Surrogate-model predictions

surrogate r²SCAN+rVV10 gives the cubic TaC(100)/TiO₂(110) (P4₂/mnm) interface (remark: this method failed a lab check: work of separation) a work of separation per unit area of 0.9 J/m^2.